Within an ML model of a dielectric-dependent hybrid with spin–orbit coupling, the BaxPb1−xTiO3 (x = 0.5)–SrxPb1−xHfO3 (x = 0.5) heterointerface, (001) orientation, at the in-plane lattice constant of SrTiO3 (remark: this method failed a lab check) is found to have a valence band lineup (first layer measured from the second layer) of 0.06 eV.
Within an ML model of a dielectric-dependent hybrid with spin–orbit coupling, the KTaO3–LaAlxIn1−xO3 (x = 0.75) heterointerface, (001) orientation, at the in-plane lattice constant of PrScO3 (remark: this method failed a lab check) is found to have a valence band lineup (first layer measured from the second layer) of 0.00 eV.
Within an ML model of a dielectric-dependent hybrid with spin–orbit coupling, the LaAlxSc1−xO3 (x = 0.5)–KTaxNb1−xO3 (x = 0.25) heterointerface, (001) orientation, at the in-plane lattice constant of CaHfO3 (remark: this method failed a lab check) is found to have a valence band lineup (first layer measured from the second layer) of -0.14 eV.
the β-(AlxGa1−x)2O3 (x = 0.375)–β-Al0.25In0.25Ga1.5O3 heterointerface, (−201) orientation, at the in-plane lattice constant of β-Al0.75In0.5Ga0.75O3 was studied in an ML model of a dielectric-dependent hybrid with spin–orbit coupling (remark: this method failed a lab check), where its valence band lineup (first layer measured from the second layer) equals -0.14 eV.
the BiGaO3–YAlxSc1−xO3 (x = 0.75) heterointerface, (001) orientation, at the in-plane lattice constant of KTaO3 was studied in an ML model of a dielectric-dependent hybrid with spin–orbit coupling (remark: this method failed a lab check), where its valence band lineup (first layer measured from the second layer) equals 1.02 eV.
the KTaO3–PbHfO3 heterointerface, (001) orientation, at the in-plane lattice constant of YInO3 was studied in an ML model of a dielectric-dependent hybrid with spin–orbit coupling (remark: this method failed a lab check), where its valence band lineup (first layer measured from the second layer) equals -0.89 eV.
Within an ML model of a dielectric-dependent hybrid with spin–orbit coupling, PbSn0.75Ti0.25O3/Ca0.5Pb0.5SnO3 on AgNbO3(001) (remark: this method failed a lab check) is found to have a valence band lineup (first layer measured from the second layer) of -0.12 eV.
the β-AlxIn1−xGaO3 (x = 0.75)–β-AlGaO3 heterointerface, (−201) orientation, at the in-plane lattice constant of β-Al0.5In0.25Ga1.25O3 was studied in an ML model of a dielectric-dependent hybrid with spin–orbit coupling (remark: this method failed a lab check), where its valence band lineup (first layer measured from the second layer) equals 0.21 eV.
the LaxY1−xScO3 (x = 0.5)–PbSnO3 heterointerface, (001) orientation, at the in-plane lattice constant of SrTiO3 was studied in an ML model of a dielectric-dependent hybrid with spin–orbit coupling (remark: this method failed a lab check), where its valence band lineup (first layer measured from the second layer) equals -0.52 eV.
Within an ML model of a dielectric-dependent hybrid with spin–orbit coupling, CaSnO3/Ba0.5Sr0.5TiO3 on KTaO3(001) (remark: this method failed a lab check) is found to have a valence band lineup (first layer measured from the second layer) of -1.11 eV.
Within an ML model of a dielectric-dependent hybrid with spin–orbit coupling, the β-(AlxGa1−x)2O3 (x = 0.375)–β-Al0.75In0.5Ga0.75O3 heterointerface, (−201) orientation, at the in-plane lattice constant of β-Al0.25In0.25Ga1.5O3 (remark: this method failed a lab check) is found to have a valence band lineup (first layer measured from the second layer) of -0.32 eV.
Within an ML model of a dielectric-dependent hybrid with spin–orbit coupling, the PbHfxGe1−xO3 (x = 0.75)–LaScO3 heterointerface, (001) orientation, at the in-plane lattice constant of KTaO3 (remark: this method failed a lab check) is found to have a valence band lineup (first layer measured from the second layer) of 0.70 eV.